Task: estimate the ML model of a dielectric-dependent hybrid with spin–orbit coupling result for β-AlGaO3/β-Al1.5Ga0.5O3 on β-AlIn0.25Ga0.75O3(001) (remark: this method failed a lab check).
Answer: conduction band step from β-AlGaO3 to β-Al1.5Ga0.5O3 0.38 eV